Within ML-r²SCAN+rVV10 with HSE06 band edges, the rhombohedral MoS$_2$(0001)/A-Nd$_2$O$_3$(0001) interface (remark: 4f levels left out) is found to have a ΔE$_v$ (film relative to the substrate) of 1.01 eV.
the orthorhombic FeSe$_2$(010)/rhombohedral Sb$_2$Te$_2$Se(0001) interface was studied in ML-r²SCAN+rVV10 with HSE06 band edges, where its ΔE$_v$ (film relative to the substrate) equals -0.44 eV.
the spinel MgSc$_2$S$_4$(100)/rhombohedral LaCuO$_2$(01$\bar{1}$2) interface, lattice match 2 was studied in ML-r²SCAN+rVV10 with HSE06 band edges, where its ΔE$_v$ (film relative to the substrate) equals -0.21 eV.
Within ML-r²SCAN+rVV10 with HSE06 band edges, P3221 SiO2(10-10) on Fm-3m BaS(100) is found to have a ΔE$_v$ (film relative to the substrate) of -2.50 eV.
P-3m1 MgO2H2(0001) on Pna21 MgGeN2(100) was studied in ML-r²SCAN+rVV10 with HSE06 band edges, where its ΔE$_v$ (film relative to the substrate) equals -1.64 eV.
the cubic Li$_2$Te(110)/high-temperature hexagonal BaAl$_2$O$_4$(0001) interface was studied in ML-r²SCAN+rVV10 with HSE06 band edges, where its ΔE$_v$ (film relative to the substrate) equals 3.05 eV.
Within ML-r²SCAN+rVV10 with HSE06 band edges, the zinc-blende BN(110)/tetragonal BaCu$_2$O$_2$(001) interface is found to have a ΔE$_v$ (film relative to the substrate) of -2.52 eV.
Within ML-r²SCAN+rVV10 with HSE06 band edges, the orthorhombic BiTaO$_4$(110)/cubic Si(100) interface is found to have a ΔE$_v$ (film relative to the substrate) of -3.00 eV.
the tetragonal Li$_2$CN$_2$(101)/cubic Ge(111) interface, lattice match 3 was studied in ML-r²SCAN+rVV10 with HSE06 band edges, where its ΔE$_v$ (film relative to the substrate) equals -2.35 eV.
Within ML-r²SCAN+rVV10 with HSE06 band edges, the cubic C(111)/cubic CaO(100) interface is found to have a ΔE$_v$ (film relative to the substrate) of 0.91 eV.
the triclinic CaGe$_2$O$_5$(010)/InSe(0001) [P6$_3$/mmc] interface was studied in ML-r²SCAN+rVV10 with HSE06 band edges, where its ΔE$_v$ (film relative to the substrate) equals -2.69 eV.
Within ML-r²SCAN+rVV10 with HSE06 band edges, the cubic GaAs(110)/tetragonal BaSrTi$_2$O$_6$(100) [perovskite (110)] interface is found to have a ΔE$_v$ (film relative to the substrate) of 3.32 eV.
Within ML-r²SCAN+rVV10 with HSE06 band edges, R-3c NdAlO3(0001) on Cmc21 Zn2PN3(100) (remark: 4f levels left out) is found to have a ΔE$_v$ (film relative to the substrate) of -2.19 eV.
Within ML-r²SCAN+rVV10 with HSE06 band edges, I41/a CaWO4(001) on F-43m YNiSb(110) is found to have a ΔE$_v$ (film relative to the substrate) of -4.74 eV.
I4/mmm Ba2ZrS4(001) on Fd-3m CoAl2O4(100) was studied in ML-r²SCAN+rVV10 with HSE06 band edges, where its ΔE$_v$ (film relative to the substrate) equals 0.46 eV.
the cubic PbTiO$_3$(110)/trigonal CaCd$_2$P$_2$(0001) interface was studied in ML-r²SCAN+rVV10 with HSE06 band edges, where its ΔE$_v$ (film relative to the substrate) equals -2.13 eV.
Within ML-r²SCAN+rVV10 with HSE06 band edges, the orthorhombic CaCl$_2$(010)/rhombohedral Al$_2$O$_3$(01$\bar{1}$2) interface is found to have a ΔE$_v$ (film relative to the substrate) of 0.65 eV.
Within ML-r²SCAN+rVV10 with HSE06 band edges, I41/a CaWO4(112) on P63mc ZnS(0001)A [4H polytype] is found to have a ΔE$_v$ (film relative to the substrate) of -2.20 eV.
the γ-Ca$_2$GeO$_4$(100)/cubic BaSnO$_3$(110) interface was studied in ML-r²SCAN+rVV10 with HSE06 band edges, where its ΔE$_v$ (film relative to the substrate) equals 0.11 eV.
Within ML-r²SCAN+rVV10 with HSE06 band edges, Pmc21 InGaN2(100) [wurtzite (11-20)] on F-43m ScNiBi(110) is found to have a ΔE$_v$ (film relative to the substrate) of -1.68 eV.
the cubic GaSb(100)/orthorhombic Bi$_2$MoO$_6$(100) interface was studied in ML-r²SCAN+rVV10 with HSE06 band edges, where its ΔE$_v$ (film relative to the substrate) equals 3.13 eV.
the γ-Mg$_2$GeO$_4$(111)/orthorhombic Te$_2$SO$_7$(010) interface was studied in ML-r²SCAN+rVV10 with HSE06 band edges, where its ΔE$_v$ (film relative to the substrate) equals 0.84 eV.
Fm-3m MgO(100) on P63mc ZnO(11-20) was studied in ML-r²SCAN+rVV10 with HSE06 band edges, where its ΔE$_v$ (film relative to the substrate) equals -0.34 eV.
Within ML-r²SCAN+rVV10 with HSE06 band edges, Fm-3m CaS(100) on Im-3 IrP3(110), fit 2 is found to have a ΔE$_v$ (film relative to the substrate) of -2.52 eV.
Within ML-r²SCAN+rVV10 with HSE06 band edges, the orthorhombic GeF$_2$(100)/antiferroelectric PbZrO$_3$(100) interface is found to have a ΔE$_v$ (film relative to the substrate) of -0.85 eV.
the tetragonal CuGaS$_2$(103)/polar orthorhombic ZrO$_2$(110) interface was studied in ML-r²SCAN+rVV10 with HSE06 band edges, where its ΔE$_v$ (film relative to the substrate) equals 2.83 eV.
Within ML-r²SCAN+rVV10 with HSE06 band edges, the trigonal Ge$_2$Sb$_2$Te$_5$(0001)/t-ZrO$_2$(001) interface is found to have a ΔE$_v$ (film relative to the substrate) of 3.98 eV.
the cubic SrO(100)/tetragonal Bi$_2$O$_2$Se(112) interface was studied in ML-r²SCAN+rVV10 with HSE06 band edges, where its ΔE$_v$ (film relative to the substrate) equals -1.10 eV.
Within ML-r²SCAN+rVV10 with HSE06 band edges, the rhombohedral Ga$_2$O$_3$(0001)/monoclinic ZrS$_3$(001) interface is found to have a ΔE$_v$ (film relative to the substrate) of -0.18 eV.
the cubic Na$_2$Se(111)/sillenite-type Bi$_{12}$SiO$_{20}$(100) interface was studied in ML-r²SCAN+rVV10 with HSE06 band edges, where its ΔE$_v$ (film relative to the substrate) equals 0.88 eV.
P63/mmc YCuO2(11-22) on P4/nmm BiOF(001) was studied in ML-r²SCAN+rVV10 with HSE06 band edges, where its ΔE$_v$ (film relative to the substrate) equals 2.28 eV.
Within ML-r²SCAN+rVV10 with HSE06 band edges, the hexagonal BN(0001)/cubic CaSe(100) interface is found to have a ΔE$_v$ (film relative to the substrate) of -1.86 eV.